Surrogate-model predictions for possibly hypothetical materials.

According to ML-r2SCAN+rVV10 shifted to the HSE06 gap, C6H8I2F3N3 (Cmcm) has a birefringence at long wavelengths of 0.37.